Machine-learning estimates, not calculations

A Cl atom occupying a N site paired with Zr on the Ga site in wurtzite GaN was studied in estimated HSE06, where its binding energy (positive if they attract) (Cl_N(+2) + Zr_Ga(+1) → Cl_N–Zr_Ga(+3)) equals -1.06 eV.
Within estimated HSE06, substitutional Pt on the C site in the first coordination shell of O substituting for C in 4H-SiC is found to have a binding energy (positive if they attract) (Fermi level at the conduction band's bottom) of 1.46 eV.